Estimated by a model fitted to DFT

ML-predicted r2SCAN+rVV10 predicts that Pb(111) bonded to B-ended ReB2(0001) (remark: this method has passed no lab check, and failed one on pairs that react) has a work of separation of 1.01 J m-2.
ML-predicted r2SCAN+rVV10 gives cubic Nb(111) on top of cubic ScPt3(111) a work of separation of 3.95 J m-2.
ML-predicted r2SCAN+rVV10 gives cubic HfO2(111) on top of rhombohedral CrGeTe3(0001) a work of separation of 0.28 J m-2.
ML-predicted r2SCAN+rVV10 gives cubic TbHg(111) on top of cubic V(110) a work of separation of 3.05 J m-2.
ML-predicted r2SCAN+rVV10 predicts that trigonal Mg3Sb2(01-11) on top of orthorhombic PbO(100) has a work of separation of 0.27 J m-2.
ML-predicted r2SCAN+rVV10 predicts that P63/mmc Os(0001) on Pm-3m PaIr3(100) has a work of separation of 5.18 J m-2.
ML-predicted r2SCAN+rVV10 predicts that orthorhombic ScGe(111) on top of tetragonal CuGaSe2(103) (remark: this method failed a lab check: work of separation) has a work of separation of 1.37 J m-2.
ML-predicted r2SCAN+rVV10 predicts that P6/mmm AlB2(10-11) on P21/c As2S3(010) (remark: this method failed a lab check: work of separation) has a work of separation of 0.93 J m-2.
ML-predicted r2SCAN+rVV10 gives cubic SrO(100) on top of orthorhombic K2S3(010) a work of separation of 0.47 J m-2.
ML-predicted r2SCAN+rVV10 gives cubic LaMg2(100) on top of tetragonal ZrO2(101) (remark: this method failed a lab check: work of separation) a work of separation of 1.35 J m-2.
ML-predicted r2SCAN+rVV10 gives cubic VIr3(110) on top of cubic Mo(110) a work of separation of 5.58 J m-2.
ML-predicted r2SCAN+rVV10 predicts that tetragonal Ba2Nb5O9(001) on top of cubic CdSe(100) (remark: this method failed a lab check: work of separation) has a work of separation of 1.12 J m-2.
ML-predicted r2SCAN+rVV10 gives cubic TmIn3(100) on top of orthorhombic LiC(011) (remark: this method failed a lab check: work of separation) a work of separation of 0.86 J m-2.
ML-predicted r2SCAN+rVV10 predicts that tetragonal Zr9S2(001) on top of tetragonal BaHBr(001) (remark: this method failed a lab check: work of separation) has a work of separation of 0.68 J m-2.
ML-predicted r2SCAN+rVV10 predicts that trigonal SiO2(10-10) on top of rhombohedral Ba3P2O8(0001) has a work of separation of 1.1 J m-2.
ML-predicted r2SCAN+rVV10 predicts that tetragonal MoB(001) on top of hexagonal BaAg5(10-10) has a work of separation of 1.97 J m-2.